# Values estimated by a neural network for real and hypothetical materials (not simulated directly)

## Mo3Si on 3C-SiC(001)
ML-r²SCAN with HSE06 band edges results
remark: this method failed a lab check
electron barrier: 0.5 eV

## Mo2AlSi3(001) (P4mm)
ML-r²SCAN results
surface energy: 2.1 J/m²